NiSnRh4Zn2 (P63/mmc) / ML-r2SCAN / Poisson's ratio: 0.34
Ni5V4Nb (P4/mmm) / ML-r2SCAN / Poisson's ratio: 0.32
Cu3In5Sn (P3m1) / ML-r2SCAN / Poisson's ratio: 0.34
Na2Zn(CO3)2 (P6322) / ML-r2SCAN / Poisson's ratio: 0.32
La5CaSb4P6 (P4mm) / ML-r²SCAN+rVV10 / Poisson's ratio: 0.27
VMn4Cu3Te8 (P-42m) / ML-r2SCAN / Poisson's ratio: 0.29
Fe3YBa2Se8 (P4/mmm) / ML-r²SCAN+U / Poisson's ratio: 0.31
In10Au5Ce2Si2 (I4/mmm) / ML-r2SCAN / Poisson's ratio: 0.33
Pt3Al2Hf5 (Pmmm) / ML-r2SCAN / Poisson's ratio: 0.34
ZnAu3Mg2 (Pmm2) / ML-r2SCAN / Poisson's ratio: 0.38
ScMg2ZnRh4 (P4/mmm) / ML-r2SCAN / Poisson's ratio: 0.30
Ni2ScLaGe2 (P-3m1) / ML-r2SCAN / Poisson's ratio: 0.26